Estimated by a model fitted to DFT

According to ML-predicted r²SCAN+rVV10, tetragonal Pt₂Si (100) deposited on cubic GaAs (100) (remark: this method failed a lab check: work of separation) has a work per unit area to separate the interface into two free surfaces of 1.7 J/m^2.
At the ML-predicted r²SCAN+rVV10 level, orthorhombic Nb₂C (100) deposited on rhombohedral CuGaO₂ (11-20) (remark: this method failed a lab check: work of separation) shows a work per unit area to separate the interface into two free surfaces of 2.77 J/m^2.
At the ML-predicted r²SCAN+rVV10 level, tetragonal BaMoO₄ (001) deposited on orthorhombic KCuO₂ (010) shows a work per unit area to separate the interface into two free surfaces of 0.2 J/m^2.
According to ML-predicted r²SCAN+rVV10, monoclinic TaSb₂ (10-1) deposited on cubic Laves phase YRh₂ (111) has a work per unit area to separate the interface into two free surfaces of 2.45 J/m^2.
At the ML-predicted r²SCAN+rVV10 level, 3C-Ag (100) deposited on tetragonal ZrS (001) shows a work per unit area to separate the interface into two free surfaces of 0.94 J/m^2.
According to ML-predicted r²SCAN+rVV10, β-Ta₂N (0001) deposited on tetragonal CoGa₃ (111) has a work per unit area to separate the interface into two free surfaces of 4.14 J/m^2.
According to ML-predicted r²SCAN+rVV10, monoclinic As₂Se₃ (010) deposited on orthorhombic CaCl₂ (010) has a work per unit area to separate the interface into two free surfaces of 0.27 J/m^2.
According to ML-predicted r²SCAN+rVV10, tetragonal InGaAs₂ (100) [zincblende (110)] deposited on tetragonal AgAlS₂ (101) has a work per unit area to separate the interface into two free surfaces of 0.82 J/m^2.
At the ML-predicted r²SCAN+rVV10 level, the Mo₂N (001) (anti-anatase structure)–TiAl (101) interface (remark: this method has passed no lab check, and failed one on pairs that react) shows a reversible work per unit area to separate the interface into two free surfaces of 3.63 J/m^2.
According to ML-predicted r²SCAN+rVV10, δ-TaNi₃ (001) deposited on body-centered cubic Mo (110) has a work per unit area to separate the interface into two free surfaces of 4.9 J/m^2.
According to ML-predicted r²SCAN+rVV10, tetragonal MoO₂ (001) deposited on rhombohedral BaSiF₆ (10-10) (remark: this method failed a lab check: work of separation) has a work per unit area to separate the interface into two free surfaces of 0.65 J/m^2.
At the ML-predicted r²SCAN+rVV10 level, fcc Cu (111) deposited on rhombohedral RbHoSe₂ (10-11) (remark: this method failed a lab check: work of separation) shows a work per unit area to separate the interface into two free surfaces of 0.79 J/m^2.
According to ML-predicted r²SCAN+rVV10, tetragonal Ti₅Se₄ (100) deposited on tetragonal BaHI (001) (remark: this method failed a lab check: work of separation) has a work per unit area to separate the interface into two free surfaces of 0.2 J/m^2.
According to ML-predicted r²SCAN+rVV10, orthorhombic AuSn₄ (001) deposited on monoclinic Co₂Al₉ (001) has a work per unit area to separate the interface into two free surfaces of 1.78 J/m^2.
According to ML-predicted r²SCAN+rVV10, the Ta₂O₅ (100) (B-type pentoxide structure)–Ni (111) interface (remark: this method failed a lab check: a work of adhesion's change between two substrates) has a reversible work per unit area to separate the interface into two free surfaces of 1.22 J/m^2.
According to ML-predicted r²SCAN+rVV10, pyrite CuS₂ (100) deposited on cubic ZrN (100) has a work per unit area to separate the interface into two free surfaces of 2.08 J/m^2.